Predictions of a model fitted to DFT for materials that may not exist.

[ML-r2SCAN] Ga2IrCr3V2 in P-4m2: bulk elastic modulus = 149 GPa
[ML-r2SCAN] Pd2MnB3 in P4/mmm: bulk elastic modulus = 203 GPa